Machine-learning estimates, not calculations

| compound | theory | remark | work of separation [J/m²] |
|---|---|---|---|
| WSi₂ (101)/Dy₂O₂Te (101) stack | surrogate r2SCAN+rVV10 | this method failed a lab check: work of separation | 1.24 |